Properties predicted by machine learning for possibly hypothetical materials (not calculations).

HfTe3(001) (P2_1/m) grown on TiN(100) (Fm-3m) | ML-r2SCAN+rVV10 (remark: this method failed a lab check) | ideal work of separation: 0.9 J/m²
Co2B(110) (I4/mcm) grown on V3B4(001) (Immm) | ML-r2SCAN+rVV10 (remark: this method failed a lab check) | ideal work of separation: 5.8 J/m²